Estimates, from a fitted model

Columns: ML-estimated thermal conductivity κ [W/(m K)]; ML-estimated formation enthalpy [eV/atom]; ML-estimated bulk modulus [GPa]; ML-estimated volume per atom [Å^3]; ML-estimated hardness [GPa]
Y₀.₉₈Er₀.₀₂Ge₁.₆₇, 7.9, -0.77, 80, 21, 4.5
Al₂CTe, 18.7, -0.39, 98, 18.6, 6.2
Sb₀.₈₈Tl₀.₁₂, 8.5, 0.00, 35.2, 31, 0.9
BaAg2SnO4, 1.63, -1.55, 76, 16.6, 3.8
V₄Zn₅TeO₁₈, 2.33, -2.02, 83, 12.7, 5.5
Cd₃Ni₃Sb₄, 34.9, -0.20, 90, 20, 4.0
Mg₄Cr₄SiO₁₂, 4.19, -2.77, 188, 9.9, 14
AsMnSe₃, 3.41, -0.42, 32.6, 24, 1.5